Estimates for ideal, clean interfaces

surrogate r2SCAN+rVV10 predicts that P63/mmc La(0001) on I4/mcm Mo2B(001) has a work of interfacial separation of 3.01 J/m2.
surrogate r2SCAN+rVV10 predicts that P4/mbm Hf$_3$Si$_2$(100)/Ibam Ba$_2$ZnSb$_2$(010) (remark: this method failed a lab check: work of separation) has a work of interfacial separation of 1.57 J/m2.